Estimated by a model fitted to DFT

Compound  System  Theory  Remark  0/-1 level, VBM-referenced [eV]
theta-Al2O3  complex of cadmium substituting for aluminum and substitutional gallium on the oxygen sublattice  ML-HSE06  shallow levels aren't counted  4.02